amorphous Si87Ti13 oxide by ML-r2SCAN (remark: a learned potential made the glass) → formation energy per atom -2.94 eV atom⁻¹
non-crystalline Ga0.6Al0.4O1.5 by ML-r2SCAN (remark: a learned potential made the glass) → formation energy per atom -2.59 eV atom⁻¹